LiGa3As2Se2 [P-4m2] by ML-r2SCAN shifted to the HSE06 gap → refractive index at 589 nm (E ⊥ c) 3.10